At the ML-r²SCAN+rVV10 level, Pt2SiBi2 (Ibam) shows a cohesion energy of 4.73 eV atom⁻¹.